{"formula": "SrAgBiTe3", "sg": "P21/m", "xc": "ML-r2SCAN shifted to the HSE06 gap with spin–orbit coupling", "long-wavelength refractive index": 3.63}
{"formula": "CuNb4Se8", "sg": "I4mm", "xc": "ML-r2SCAN meta-GGA", "crystallographic density Dx [g cm⁻³]": 6.33}
{"formula": "Mo2PoSe3", "sg": "P6_3/m", "xc": "ML-r2SCAN meta-GGA", "r2SCAN Eg w/o SOC [eV]": 0.61}
{"formula": "Sn2GaPt", "sg": "P2_1/c", "xc": "ML-r2SCAN meta-GGA", "energy of formation including the spin-orbit interaction [eV per atom]": -0.30}